# Output of a DFT surrogate for real and hypothetical materials (not simulated directly)

* TiSn2Po2GeO12 (Pmm2): ML-r2SCAN electronic contribution to the dielectric constant from r2SCAN 5.26